compound & symmetry & method & result \\
\hline
monoclinic Hf$_{14}$Mg$_{4}$Sc$_{7}$Ta$_{2}$ & C2, monoclinic & ML-r²SCAN & average sound velocity 2.5 km s⁻¹ \\
tetragonal Nb$_{4}$MnZn$_{3}$ & P4/mmm, tetragonal & ML-r²SCAN & degree of spin polarization of the current 7 % \\
orthorhombic ScCa$_{3}$Ag$_{4}$ & Immm, orthorhombic & ML-r²SCAN & volume 24 Å³/atom \\
monoclinic CuGe$_{2}$Sb$_{3}$ & Cc, monoclinic & ML-r²SCAN & solar absorptance of an opaque sample 53 % \\
monoclinic Ag$_{2}$ZnGeSeS$_{3}$ & Cm, monoclinic & ML-r²SCAN & Poisson's ratio σ 0.36 \\
tetragonal Cs$_{5}$Co(P$_{2}$Se$_{6}$)$_{2}$ & P4$_{2}$/m, tetragonal & ML-r²SCAN+rVV10 & m$_{h}$* (ab plane) 6 m_e \\
rhombohedral Sc$_{16}$Ti$_{3}$Ni$_{4}$Pd$_{8}$Au & R$\bar{3}$m, rhombohedral & ML-r²SCAN & formation energy with SOC -0.6 eV per atom \\
orthorhombic Rb$_{8}$Ba$_{9}$Na$_{4}$As$_{12}$ & Pbcn, orthorhombic & ML-r²SCAN & phonon free energy F$_{ph}$(100 K) 8 meV atom⁻¹ \\